Rough figures, taken from calculations and perturbed at random.

The entry for interstitial Br diffusion in zircon-type ZrSiO4 (-1 charge state) (remark: In r2SCAN a form with the displaced host atom further from the guest, or the host further rearranged, lies up to 1.1 eV below the lowest compact form) records the approximate r²SCAN upper limit of the migration energy for three-dimensional diffusion as 1.44 eV.
The upper limit of the migration energy for three-dimensional diffusion for O-vacancy-assisted migration of O-site F in β-Ga2O3 (+1 charge state), according to approximate r²SCAN, is about 4.3 eV.
Modelling O-vacancy-assisted migration of O-site S in α-quartz GeO2 (+2 charge state) with approximate r²SCAN, one finds that the upper limit of the migration energy for three-dimensional diffusion is 3.0 eV.
For a system consisting of Si migration by the interstitial mechanism in HfO2 (Pca21, polar orthorhombic, charge +4), the approximate r²SCAN upper limit of the migration energy for three-dimensional diffusion is 3.75 eV.
Next is Al-vacancy-assisted migration of Al-site Sn in θ-Al2O3 (-2 charge state) (remark: The r2SCAN search in the smaller supercell gave a path whose top lies 0.3 eV above this path's highest saddle in that same cell), where approximate r²SCAN puts the upper limit of the migration energy for three-dimensional diffusion at 3.8 eV.
Next is interstitial Co diffusion in rutile GeO2 (+3 charge state) (remark: At the highest saddle the closed shell isn't the lowest electronic state; If the spin changes on the way, to 4 unpaired electrons, the barrier in r2SCAN in the smaller cell could be as low as 1.75 eV; If the spin changes on the way, to 2 unpaired electrons, the barrier in r2SCAN could be as low as 1.59 eV; If the spin changes on the way, to 2 unpaired electrons, the barrier in HSE06 could be as low as 1.46 eV), where approximate r²SCAN puts the upper limit of the migration energy for three-dimensional diffusion at about 2.48 eV.
With the approximate r²SCAN functional, the Em in the (1 0 0) plane (upper bound) for Ge migration by the interstitial mechanism in Si2N2O (Cmc21, orthorhombic, charge 0) works out to 4.23 eV.
With the approximate r²SCAN functional, the upper limit of the migration energy for three-dimensional diffusion for interstitial Ar diffusion in ordered zincblende In0.5Ga0.5As (neutral) (remark: In r2SCAN, at the highest saddle, a mostly filled level lies 0.19 eV above the host's conduction edge, so with that method's gap the defect may not hold this charge there) works out to about 1.4 eV.
Entry for Co-vacancy-assisted migration of Co-site Si in hcp Co: approximate r²SCAN upper limit of the migration energy for three-dimensional diffusion = about 0.61 eV.
If approximate r²SCAN is used for Co migration by the interstitial mechanism in La2O3 (P-3m1, hexagonal, charge +1, unpaired electrons: 2), the resulting upper limit of the migration energy for three-dimensional diffusion is about 1.06 eV.
If you need the upper limit of the migration energy for three-dimensional diffusion for C-vacancy-assisted migration of C-site O in 4H-SiC (+2 charge state), approximate r²SCAN gives about 5.12 eV.
For interstitial He diffusion in polar orthorhombic HfO2 (neutral), approximate r²SCAN gives the upper limit of the migration energy for three-dimensional diffusion as 2.28 eV.
Result for O-vacancy-assisted migration of O-site Cl in α-quartz GeO2 (+3 charge state) (remark: The guest and the vacancy have formal charges of one sign, so they may repel, and be kept together only by the definition), approximate r²SCAN level, upper limit of the migration energy for three-dimensional diffusion: 2.66 eV.
